Calculated results with some random noise added

monoclinic HfO2 in P21/c, Ca on Hf's site next to interstitial Cu
functional: approximate HSE06
remark: the host may rearrange around Ca_Hf(0)
energy lowering upon pairing, Ca_Hf(0) + Cu_i(+2) → Ca_Hf–Cu_i(+2): 0.7 eV